Learned estimates of DFT results for materials that may not exist (not simulated directly):

| Crystal | Functional | Remark | Predicted optical band gap Eg from the Tauc plot [eV] |
|---|---|---|---|
| a-Si0.56B0.23Ca0.18Zr0.03O1.04N0.44 | ML-r²SCAN with HSE06's shift | a learned potential made the glass; this method failed a lab check | 4.82 |